These calculated values have been blurred a little, so none is exact

When Al(i)^+3 in β-Si3N4 is calculated with approximate HSE06, the migration energy (along [0 0 1]) is 0.03 eV.

When Sn occupying one Ga site immediately neighbouring In on the Ga sublattice in wurtzite GaN is calculated with approximate HSE06, the pair binding energy (In_Ga(0) + Sn_Ga(+1) → In_Ga–Sn_Ga(+1)) is -0.01 eV.